Estimates, from a fitted model

Columns: ML-estimated volume per atom [Å^3]; ML-estimated formation enthalpy [eV/atom]; ML-estimated melting point [K]
BaCoB2O5 12.3 -2.56 1443
Fe4AgSbO14 13.3 -1.10 971
Mn6Si6Rh (space group P6/mmm) 12.4 -0.41 1503
SrCa2MoO6 13.5 -2.91 2168
NaCuBP2O11 13.2 -1.80 747
Co3Ge2Al4 14.0 -0.38 1303
LiGdSiO4 11.5 -3.35 1766
C6CoIN4O (space group Pnma) 20 0.23 608